Calculated results with some random noise added

approximate HSE06 gives a N(i)-Ge(Al) pair in AlN a transition level ε(2+/+) measured from the VBM of 2.2 eV.